Estimates, from a fitted model

Each compound, then its ML-estimated coefficient of linear thermal expansion [ppm/K]
CrSbWO$_{6}$: 7.2
Ge$_{0.9}$N$_{0.1}$: 10.0
Al0.89As0.11: 19.6
Ti$_{0.63}$Nb$_{0.37}$: 8.8
In$_{0.9}$Bi$_{0.1}$: 26.5
Pnma GeS0.85Se0.15: 13.8
Mg$_{0.25}$Co$_{0.75}$Cr$_{2}$O$_{4}$: 7.0
ZnGeO$_{3}$ (zinc metagermanate): 8.2
Co3N: 12.5
Ba$_{3}$Si$_{9}$B$_{36}$C: 5.4
ErNaO$_{7}$V$_{2}$: 8.1
RbSbH$_{4}$O$_{5}$: 22.7
LiClO$_{3}$ (lithium chlorate): 44.1
HoZn$_{13}$: 19.9
ZnPdO$_{3}$: 8.8
TiWN$_{2}$O$_{10}$: 15.0